Values estimated by a neural network for materials that may not exist:

magnesium gallium selenide (MgGa2Se4) in Cc, F replacing Se; ML-HSE (remark: further charges may be stable); charge-state transition level (0/1-) referenced to the VBM: 1.71 eV
RuB2 on In2AsP(001); ML-r²SCAN; interface energy per unit area: 1.39 J m-2
In0.1875Al0.8125As/Cd0.1875Mg0.8125S0.125Se0.875 interface, coherently strained to (001)-oriented InP; ML-HSE06 + spin-orbit coupling (remark: this method failed a lab check); valence band offset ΔEv (positive if lower in Cd0.1875Mg0.8125S0.125Se0.875): 1.40 eV
In0.6875Al0.3125P/AlAs0.375Sb0.625 interface, coherently strained to (001)-oriented GaAs; ML-HSE06 + spin-orbit coupling (remark: this method failed a lab check); valence band offset ΔEv (positive if lower in AlAs0.375Sb0.625): -0.97 eV
Ca2 In1 Pt2 in C2/c, neutral In vacancy, indium-rich environment; ML-r²SCAN; defect formation enthalpy ΔHf: 2.42 eV
Pt7Cu on AlP(110); ML-r²SCAN; interface energy per unit area: -0.84 J m-2
amorphous Al45Si40Ti11Sc4 oxynitride with 30% N; ML-r²SCAN (remark: a learned potential made the glass); estimated band gap (tail states included): 2.25 eV
Ac2 C3 Ca3 P2 (010) surface in Pnma; ML-RPBE; DFT (RPBE) adsorption energy for H*: -0.25 eV
Ca7 O21 Re6 in R-3, Re_Ca + Ca_Re antisite pair, charge: 0; ML-r²SCAN; site-exchange energy for two neighboring atoms: 3.78 eV
Ga2 S2 Te1 in Cc, Co replacing Ga, in the growth limit that most favours this defect; ML-r2SCAN+rVV10 with HSE06 band edges (remark: further charges may be stable); defect formation energy at mid-gap: 0.64 eV
Al1 N1 Zr1 in Pnnm; ML-r²SCAN; ρ(300 K): 30.9 μΩ·cm
Cu3Au(111) contact to 1L-MoS2; ML-r2SCAN+rVV10; unrelaxed work of separation W_sep: 0.84 J m-2